Machine-learning estimates, not calculations

TiSi (210) covered by α-W (110) / surrogate r2SCAN+rVV10 / ideal work of separation (W_sep) 4.2 J/m²
NbTe2 (20-1) covered by CoGe (100) / surrogate r2SCAN+rVV10 / ideal work of separation (W_sep) 1 J/m²